compound & symmetry & case & theory & ionization potential [eV] \\
\hline
dicesium molybdate(100) slab & Pnma & from the bulk band edges & ML-r2SCAN & 6.23 \\